Surrogate-model predictions

1. tantalum dioxide (100) [P4$_2$/mnm] grown on calcium stannate (0001) [R$\bar{3}$]: ML-r²SCAN+rVV10 (remark: this method failed a lab check: work of separation) work per unit area to separate the interface into two free surfaces 0.8 J/m2
2. PdHg(110) [P4/mmm] grown on molybdenum disulfide (0001) [P6$_3$/mmc]: ML-r²SCAN+rVV10 (remark: this method failed a lab check: work of separation) work per unit area to separate the interface into two free surfaces 0.55 J/m2
3. RuAl(110) on PtSi(111) (MnP structure): ML-r²SCAN+rVV10 (remark: this method has passed no lab check, and failed one on pairs that react) reversible work per unit area to separate the interface into two free surfaces 3.62 J/m2
4. Be(0001) on S-ended Ti2SC(0001) (211 MAX structure): ML-r²SCAN+rVV10 (remark: this method has passed no lab check, and failed one on pairs that react) reversible work per unit area to separate the interface into two free surfaces 1.5 J/m2
5. lead(111) coating on tetragonal zirconia-structured hafnium oxide (001): ML-r²SCAN+rVV10 (remark: this method failed a lab check: a work of adhesion's change between two substrates) reversible work per unit area to separate the interface into two free surfaces 0.45 J/m2
6. P3121 Te(10-10) on Fm-3m KCl(110): ML-r²SCAN+rVV10 work per unit area to separate the interface into two free surfaces 0.25 J/m2
7. NiMnSb(100) [F$\bar{4}$3m] grown on TlErS$_2$(0001) [R$\bar{3}$m]: ML-r²SCAN+rVV10 (remark: this method failed a lab check: work of separation) work per unit area to separate the interface into two free surfaces 0.95 J/m2
8. ditungsten carbide (101) [Pbcn] grown on YPt$_3$(111) [Pm$\bar{3}$m]: ML-r²SCAN+rVV10 work per unit area to separate the interface into two free surfaces 3.74 J/m2
9. Pm-3m YAg(110) on Pm-3m PrCd(100): ML-r²SCAN+rVV10 work per unit area to separate the interface into two free surfaces 1.8 J/m2
10. Cu$_3$Sn(100) [Pmmn] grown on ditungsten carbide (010) [Pbcn]: ML-r²SCAN+rVV10 work per unit area to separate the interface into two free surfaces 3.43 J/m2
11. I4/mmm SrGa4(101) on P63/mmc Mo2GaC(0001): ML-r²SCAN+rVV10 work per unit area to separate the interface into two free surfaces 3.67 J/m2
12. Pm-3m LaPb3(100) on Pm-3m Ca3PN(100): ML-r²SCAN+rVV10 (remark: this method failed a lab check: work of separation) work per unit area to separate the interface into two free surfaces 1.24 J/m2
13. platinum(001) coating on dinickel silicide (101): ML-r²SCAN+rVV10 (remark: this method has passed no lab check, and failed one on pairs that react) reversible work per unit area to separate the interface into two free surfaces 4.49 J/m2
14. calcium sulfate (100) [Cmcm] grown on SrAu$_2$O$_4$(100) [I4$_1$/a]: ML-r²SCAN+rVV10 work per unit area to separate the interface into two free surfaces 0.8 J/m2
15. MgCu$_2$(111) [Fd$\bar{3}$m] grown on sodium telluride (111) [Fm$\bar{3}$m]: ML-r²SCAN+rVV10 (remark: this method failed a lab check: work of separation) work per unit area to separate the interface into two free surfaces 1 J/m2
16. cobalt disilicide (111) [Fm$\bar{3}$m] grown on MgCu$_2$(111) [Fd$\bar{3}$m]: ML-r²SCAN+rVV10 work per unit area to separate the interface into two free surfaces 2.98 J/m2
17. trinickel diselenide (10$\bar{1}$1) [R32] grown on Sr$_3$Ti$_2$O$_7$(001) [I4/mmm]: ML-r²SCAN+rVV10 (remark: this method failed a lab check: work of separation) work per unit area to separate the interface into two free surfaces 0.62 J/m2
18. dizirconium silicide (101) [I4/mcm] grown on titanium diantimonide (101) [I4/mcm]: ML-r²SCAN+rVV10 work per unit area to separate the interface into two free surfaces 3.24 J/m2
19. Pm-3m ZrRu(100) on R-3m Ba2PCl(10-14): ML-r²SCAN+rVV10 (remark: this method failed a lab check: work of separation) work per unit area to separate the interface into two free surfaces 2.19 J/m2
20. Im-3m Li(100) on Fm-3m TaC(100): ML-r²SCAN+rVV10 work per unit area to separate the interface into two free surfaces 1.64 J/m2
21. lithium(100) [Im$\bar{3}$m] grown on hafnium nitride (100) [Fm$\bar{3}$m]: ML-r²SCAN+rVV10 work per unit area to separate the interface into two free surfaces 1.53 J/m2
22. Pbcn Rh2S3(100) on Pm-3m BaZrO3(110): ML-r²SCAN+rVV10 work per unit area to separate the interface into two free surfaces 1.12 J/m2
23. Rb$_2$P$_3$(111) [Fmmm] grown on barium sulfide (100) [Fm$\bar{3}$m]: ML-r²SCAN+rVV10 work per unit area to separate the interface into two free surfaces 0.35 J/m2
24. Ta$_3$AlC$_2$(0001) [P6$_3$/mmc] grown on zinc(0001) [P6$_3$/mmc]: ML-r²SCAN+rVV10 work per unit area to separate the interface into two free surfaces 3.37 J/m2